A fitted model's guesses for materials that may not exist.

Task: estimate the ML-r2SCAN+rVV10 with HSE06 band edges result for Pd(111)/MgF2(101) (rutile structure).
Answer: n-type Schottky barrier height 3.9 eV

Q: What does ML-DFT-r2SCAN give for ordered Sr1.5Ca1.5Ge2As4Pd2 [Immm]?
A: The bulk elastic modulus is 64 GPa.

Task: estimate the ML-r2SCAN+rVV10 with HSE06 band edges result for a film of tetragonal FeF2(101) on tetragonal PbTiO3(100).
Answer: valence band discontinuity ΔE_v (positive if higher in the film) 1.0 eV

Q: What does ML-r2SCAN+U give for SrBi2O4 [R-3m]?
A: The electron effective mass is 1.1 m_0.